Surrogate-model predictions

The Nb-on-Hf substitution in the first coordination shell of an interstitial Na atom in monoclinic HfO2 (space group P21/c) was studied in surrogate HSE06 (remark: shallow levels aren't counted), where its transition level above valence band (0/-1) equals 5.64 eV.

Within ML-estimated r2SCAN, the 0 state of the interstitial Hf atom in 3C-SiC is found to have a migration enthalpy of 1.65 eV.

A single Si vacancy directly beside a single P atom replacing O in α-quartz SiO2 was studied in ML-estimated HSE06 (remark: shallow levels aren't counted), where its transition level above valence band (0/-1) equals 4.26 eV.

Within surrogate HSE06, C on O's site next to Ge on Ga's site in beta-Ga2O3 (space group C2/m) is found to have a E_B (neutral) of 1.39 eV.

Migration of interstitial Mn in GaN (space group P63mc) (wurtzite, charge +3) was studied in ML-estimated HSE06, where its kinetic barrier to long-range diffusion equals 1.38 eV.

Re migration by the vacancy mechanism in AlN (space group P63mc) (wurtzite, on Al's site, paired with a vacancy of Al, charge -2) was studied in ML-HSE06, where its diffusion barrier equals 2.87 eV.

Mg on Si's site next to interstitial Cr in diamond cubic Si (space group Fd-3m) was studied in estimated HSE06, where its energy lowering upon pairing, Mg_Si(-2) + Cr_i(+1) → Mg_Si–Cr_i(-1) equals 1.28 eV.

Within surrogate HSE06, a complex of Mg in place of one Ge atom and a Nb_Ge substitution in α-quartz GeO2 (space group P3121) (remark: shallow levels aren't counted) is found to have an energy of the +1/0 transition above the valence band top of 1.94 eV.